Estimates for ideal, clean interfaces

Within ML-predicted r2SCAN+rVV10, I4/mmm MoSi2(101) on Fm-3m TaN(100) is found to have an interface separation energy of 2.8 J/m^2.
Within ML-predicted r2SCAN+rVV10, a MgI2(01-11) [P-3m1]/BaH2(100) [Pnma] stack is found to have an interface separation energy of 0.79 J/m^2.
Within ML-predicted r2SCAN+rVV10, P63/mcm Ti5Si3(10-10) on P-62m TaN(10-11) is found to have an interface separation energy of 3.97 J/m^2.
Pm-3m FeCo(110) on F-43m GaAs(110) was studied in ML-predicted r2SCAN+rVV10 (remark: this method failed a lab check: work of separation), where its interface separation energy equals 2.38 J/m^2.